Surrogate-model predictions

Task: estimate the ML-predicted HSE result for F on O's site next to interstitial Na in β-Ga2O3 (space group C2/m) (remark: shallow levels aren't counted).
Answer: (2+/0) level's depth below the conduction band minimum 0.02 eV

Q: What does estimated HSE give for Y on Hf's site next to interstitial Li in monoclinic HfO2 (space group P21/c)?
A: The pair binding energy for Fermi level at the conduction band minimum (isolated defects minus complex) is -0.02 eV.

Q: What does ML-predicted HSE give for Zn on W's site next to interstitial K in 2H-WS2 (space group P63/mmc) (remark: shallow levels aren't counted)?
A: The (0/1−) level relative to the valence band maximum is 0.2 eV.

Task: estimate the estimated HSE result for a pair made of Ag at the Y position and B at the Y position in cubic yttria (space group Ia-3) (remark: shallow levels aren't counted).
Answer: (0/1−) level's depth below the conduction band minimum 4.04 eV